Machine-learning estimates, not calculations

A nearest-neighbor pair of a lithium atom at an interstitial site and lutetium on the aluminum site in alpha-Al2O3 (R-3c) was studied in surrogate HSE06 (remark: shallow levels aren't counted), where its distance of the +2/+1 level below the conduction band equals 7.94 eV.
An extra Be atom between lattice sites and substitutional O on the N site side by side in BN (F-43m) was studied in surrogate HSE06, where its binding energy at E_F = the conduction band's bottom equals 1.6 eV.
Within ML-estimated HSE06, Y occupying one Ga site immediately neighbouring one Be atom in place of a host Ga atom in wurtzite GaN is found to have a binding energy (positive if they attract) (Be_Ga(-1) + Y_Ga(0) → Be_Ga–Y_Ga(-1)) of 0.2 eV.
Within ML-HSE06, the C_N-Zr_Si pair in β-Si3N4 is found to have a complex binding energy, C_N(0) + Zr_Si(0) → C_N–Zr_Si(0) of -0.44 eV.
Within ML-estimated HSE06, the Fe_Al-C_i pair in 2H-AlN (remark: shallow levels aren't counted) is found to have a +1/0 level relative to the VBM of 2.38 eV.
Within ML-HSE06, the Al_Ga-Li_i complex in zinc-blende GaAs is found to have an energy released by the reaction Al_Ga(0) + Li_i(+1) → Al_Ga–Li_i(+1) of -0.06 eV.
Within estimated HSE06, Ge on C's site next to O on C's site in 4H-SiC (remark: shallow levels aren't counted) is found to have a CBM-referenced depth of ε(+2/0) of 1.23 eV.
An In_Zn substitution next to Sc substituting for Zn in zinc-blende ZnS was studied in ML-HSE06, where its neutral complex dissociation energy equals 0.59 eV.
Within ML-HSE06, the nearest-neighbour pair of substitutional La on the Hf site and Ba at a site normally held by Hf in HfSiO4 (I41/amd) is found to have a binding energy (positive if they attract) (between neutral defects) of 0.3 eV.
F on O's site next to Na on Hf's site in HfO2 (Pca21) was studied in ML-HSE06 (remark: shallow levels aren't counted), where its E(-2/-4) − E_VBM equals 5.94 eV.
The Cl_O-V_O pair in quartz-type GeO2 was studied in ML-predicted HSE06, where its binding energy at E_F = the conduction band's bottom equals 0.54 eV.
A nearest-neighbor pair of interstitial beryllium and tungsten at a zirconium site in monoclinic ZrO2 (P21/c) was studied in ML-estimated HSE06, where its binding energy of the complex formed via W_Zr(+2) + Be_i(+2) → W_Zr–Be_i(+4) equals -0.43 eV.